Task: estimate the ML-r2SCAN result for orthorhombic Ga₈Ir₂Rh (Immm, No. 71).
Answer: unscreened Drude plasma energy 4.12 eV

Task: estimate the ML-r2SCAN result for cubic La₄Pd₅Rh₂ (P4̄3n, No. 218).
Answer: unscreened Drude plasma energy 2.30 eV

Task: estimate the ML-r2SCAN result for monoclinic Ba₅Ni₄ (C2/m, No. 12).
Answer: unscreened Drude plasma energy 1.89 eV

Q: What does ML-r2SCAN give for ScAg2Sn (P4/mmm)?
A: The unscreened Drude plasma energy is 4.66 eV.